CdS0.3125Se0.6875/ZnS0.0625Te0.9375 on InP(001); ML-HSE06 with spin–orbit coupling (remark: this method failed a lab check); electron barrier from the first layer into the second 1.42 eV
junction between In0.75Al0.25P and In0.375Al0.0625Ga0.5625P on In0.4375Al0.5625As(001); ML-HSE06 with spin–orbit coupling (remark: this method failed a lab check); electron barrier from the first layer into the second -0.04 eV
junction between AlP and Hg0.3125Mg0.6875S on Al0.5Ga0.5P(001); ML-HSE06 with spin–orbit coupling (remark: this method failed a lab check); electron barrier from the first layer into the second -0.27 eV
junction between Cd0.5625Mg0.4375Te and Zn0.0625Cd0.9375Te on CdTe(001); ML-HSE06 with spin–orbit coupling (remark: this method failed a lab check); electron barrier from the first layer into the second -0.40 eV
junction between GaSb and In0.75Ga0.25As0.8125Sb0.1875 on InP(110); ML-HSE06 with spin–orbit coupling (remark: this method failed a lab check); electron barrier from the first layer into the second -0.71 eV
junction between Cd0.4375Mg0.5625S and In0.625Ga0.375As0.4375Sb0.5625 on InP(110); ML-HSE06 with spin–orbit coupling (remark: this method failed a lab check); electron barrier from the first layer into the second -0.20 eV
junction between In0.625Ga0.375As0.8125P0.1875 and In0.1875Al0.8125P on GaAs(001); ML-HSE06 with spin–orbit coupling (remark: this method failed a lab check); electron barrier from the first layer into the second 0.27 eV
junction between AlAs0.1875P0.8125 and Si on GaAs(001); ML-HSE06 with spin–orbit coupling (remark: this method failed a lab check); electron barrier from the first layer into the second -0.29 eV